Values estimated by a neural network for known or invented materials (not simulated directly).

* Ge3 S1 Zn1 [Cmcm]: ML-DFT-r2SCAN ρ(300 K) 54 μΩ·cm
* Fe1 Mn3 O16 P4 [Cm]: ML-r2SCAN+U (remark: without LO-TO splitting) highest optical phonon frequency at Γ 1195 cm-1
* largely disordered Pb$_3$Al in contact with a-HfO$_2$, interfacial oxygen 7 nm⁻²: ML-DFT-r2SCAN (remark: a learned potential made the glass) unrelaxed interfacial separation energy per unit area 3.56 J m-2
* Cu3 Zn4 Zr2 [Fmmm], (100)-oriented surface: ML-DFT-r2SCAN E$_{vac}$ − E$_F$ 4.27 eV
* rhombohedral AlF$_3$(11-20)/c-BN(110) interface: ML-r2SCAN+rVV10 with HSE06 band edges hole barrier from the film into the substrate -5.05 eV
* Hg3 S2 Se3 Te1 Zn3 [I2$_1$2$_1$2$_1$], at 300 K: ML-r2SCAN+rVV10 k$_L$ (no isotope scattering) 0.66 W/(m K)
* YRh5 on GaN(0001): ML-DFT-r2SCAN interface energy 0.43 J m-2
* Cu1 S7 Sm3 Sn1 [P6$_3$]: ML-DFT-r2SCAN effective mass of electrons 0.90 mₑ
* C8H11N9O5 [P21/m]: ML-DFT-r2SCAN average lattice thermal conductivity κ$_L$ at room temperature without isotope scattering (Boltzmann transport equation, r2SCAN) 1.56 W/(m K)
* N1 Ta2 Zn1 [P-3m1]: ML-DFT-r2SCAN bulk modulus 211 GPa
* Ba1 Ca1 Ga1 Nb1 O6 [F-43m]: ML-PBE0 E$_f$ -2.77 eV/atom
* As2 Mo2 Na2 O11 Zn1 [Ibam]: ML-DFT-r2SCAN high-frequency dielectric constant 3.42